Within ML-r2SCAN meta-GGA, Cu4 O5 W1 [P4$_{2}$nm, #102] is found to have an estimated band gap of 0.53 eV.

Ga2 In1 Y1 [P4/mmm, #123] was studied in ML-r2SCAN meta-GGA, where its estimated band gap equals 0.00 eV.

Ca3 Mg1 Se4 [P4/mmm, #123] was studied in ML-r2SCANh, where its estimated band gap equals 3.16 eV.

Within ML-r2SCAN meta-GGA, ZrTl4MoO6 [P21/m] is found to have an estimated band gap of 0.19 eV.